Bi₂Si₃O₉ in P6₃/m, no. 176, P on the Si site
functional: ML-DD-RSH-CAM
remark: further charges may be stable
(0/+) charge transition level above the VBM: 5.42 eV

CuBO₂ in I4̄2d, no. 122, H at an interstitial site
functional: ML-r2SCAN with HSE06 band edges
remark: further charges may be stable
(0/+) charge transition level above the VBM: 1.74 eV

Ge₄Se₉ in Pca2₁, no. 29, Br on the Se site
functional: ML-DD-RSH-CAM
remark: further charges may be stable
(0/+) charge transition level above the VBM: 1.65 eV

CuLaThS₄ in Imma, no. 74, Th-on-La antisite defect
functional: ML-DD-RSH-CAM
remark: further charges may be stable
(0/+) charge transition level above the VBM: 2.44 eV

Ge2SiO6 in C2/c, C on O's site
functional: ML-HSE06
remark: further charges may be stable
(0/+) charge transition level above the VBM: 2.53 eV

C₁₇H₁₇ClIN₃O in Cc, no. 9, missing C atom
functional: ML-HSE06
remark: further charges may be stable
(0/+) charge transition level above the VBM: 0.06 eV

Pb3SeS2 in I4/mmm, F on Se's site
functional: ML-HSE06
remark: further charges may be stable
(0/+) charge transition level above the VBM: 0.74 eV

Zn₂TeSe in Cm, no. 8, Ho on the Zn site
functional: ML-r2SCAN+rVV10 with HSE06 band edges
remark: further charges may be stable; 4f levels left out
(0/+) charge transition level above the VBM: 2.01 eV

Ag₂BeSiSe₄ in I4̄, no. 82, Ni on the Be site
functional: ML-r2SCAN with HSE06 band edges
remark: further charges may be stable
(0/+) charge transition level above the VBM: 0.30 eV

Ba₃Sr₃La₂Sc₂N₈ in P1, no. 1, La interstitial
functional: ML-HSE06
remark: further charges may be stable
(0/+) charge transition level above the VBM: 1.79 eV

Sr₃AlF₉ in P3̄, no. 147, missing F atom
functional: ML-r2SCAN
remark: further charges may be stable
(0/+) charge transition level above the VBM: 7.29 eV

ErWO₄F in P2₁/c, no. 14, F-on-O antisite defect
functional: ML-HSE06
remark: further charges may be stable; 4f levels left out
(0/+) charge transition level above the VBM: 4.30 eV